Neural-network predictions for possibly hypothetical materials

| crystal | space group | case | functional | formation energy [eV] |
|---|---|---|---|---|
| La2Rh2Si | No. 127 | neutral La vacancy (V_{La}), in the lanthanum-rich limit | ML-DFT-r2SCAN | 2.60 |
| NiAgZnAl | P4mm | neutral Al vacancy, Al-rich | ML-DFT-r2SCAN | 1.45 |
| GaPt2Sr2 | No. 15 | neutral Pt vacancy (V_{Pt}), in the platinum-rich limit | ML-DFT-r2SCAN | 2.42 |
| Cu2GeMgO4 | No. 121 | neutral O vacancy (V_{O}), in the oxygen-rich limit | ML-DFT-r2SCAN | 3.40 |
| Ba2O5Ta | No. 1 | neutral Ta vacancy (V_{Ta}), in the tantalum-rich limit | ML-DFT-r2SCAN | 13.83 |
| Al2Hf3In3N8 | No. 85 | neutral Al vacancy (V_{Al}), in the aluminum-rich limit | ML-DFT-PBEsol | 2.96 |
| Ca5S6Sn | No. 12 | neutral Ca vacancy (V_{Ca}), in the calcium-rich limit | ML-DFT-r2SCAN | 5.91 |
| Sn2Zr | No. 139 | neutral Zr vacancy (V_{Zr}), in the zirconium-rich limit | ML-DFT-r2SCAN | 2.13 |
| Cs3La8Ge7Se9 | Cm | neutral Ge vacancy, Ge-rich | ML-r2SCAN+rVV10 | 0.67 |
| Al3CuSc6 | No. 12 | neutral Sc vacancy (V_{Sc}), in the scandium-rich limit | ML-DFT-r2SCAN | 1.48 |
| BaCdS3 | No. 14 | neutral Cd vacancy (V_{Cd}), in the cadmium-rich limit | ML-DFT-r2SCAN | 2.34 |
| Cu3Ga | No. 225 | neutral Ga vacancy (V_{Ga}), in the gallium-rich limit | ML-DFT-r2SCAN | 1.18 |
| CuGeY2 | No. 11 | neutral Ge vacancy (V_{Ge}), in the germanium-rich limit | ML-DFT-r2SCAN | 3.29 |
| Cu2GeS3 | No. 9 | neutral S vacancy (V_{S}), in the sulfur-rich limit | ML-DFT-r2SCAN | 1.61 |
| O4PSc | No. 141 | neutral O vacancy (V_{O}), in the oxygen-rich limit | ML-DFT-r2SCAN | 5.16 |
| AsTe2 | P21 | neutral As vacancy, As-rich | ML-r2SCAN+rVV10 | 0.93 |
| ScSbSe3 | P21/m | neutral Se vacancy, Se-rich | ML-HSE06+D3 | 2.13 |
| CuVMoO6 | P-1 | neutral Cu vacancy, Cu-rich | ML-DFT-r2SCAN | 0.99 |
| Li2S3Zn2 | No. 137 | neutral S vacancy (V_{S}), in the sulfur-rich limit | ML-r2SCAN+D4 | 3.72 |
| S29Ta14 | No. 1 | neutral S vacancy (V_{S}), in the sulfur-rich limit | ML-r2SCAN+rVV10 | 2.63 |
| ordered CdSe0.5S0.5 | No. 156 | neutral Cd vacancy (V_{Cd}), in the cadmium-rich limit | ML-r2SCAN+rVV10 | 3.77 |
| GaMn3 | No. 194 | neutral Ga vacancy (V_{Ga}), in the gallium-rich limit | ML-DFT-r2SCAN | 2.36 |
| CoF6Sr2 | No. 14 | neutral F vacancy (V_{F}), in the fluorine-rich limit | ML-r2SCAN+U | 5.81 |
| BrLa3O4 | No. 63 | neutral O vacancy (V_{O}), in the oxygen-rich limit | ML-DFT-r2SCAN | 6.53 |
| STe | No. 160 | neutral S vacancy (V_{S}), in the sulfur-rich limit | ML-DFT-r2SCAN | 0.40 |
| Al2Cu2O5 | No. 62 | neutral Cu vacancy (V_{Cu}), in the copper-rich limit | ML-DFT-r2SCAN | 2.40 |
| AgCuCdSiTe4 | I-4 | neutral Cu vacancy, Cu-rich | ML-r2SCAN+rVV10 | 0.07 |
| B4Cr5Cu12Hf9Sb6 | No. 221 | neutral Hf vacancy (V_{Hf}), in the hafnium-rich limit | ML-DFT-r2SCAN | 2.46 |
| B12Co5Hf2La2 | No. 38 | neutral La vacancy (V_{La}), in the lanthanum-rich limit | ML-DFT-r2SCAN | 3.08 |
| AlDy3Li4Mg2Mn2O12 | No. 5 | neutral O vacancy (V_{O}), in the oxygen-rich limit | ML-r2SCAN+U | 6.55 |
| Cu2OW | No. 225 | neutral W vacancy (V_{W}), in the tungsten-rich limit | ML-DFT-r2SCAN | -0.42 |
| Ba3Mg4Si4 | Immm | neutral Si vacancy, Si-rich | ML-DFT-r2SCAN | 1.72 |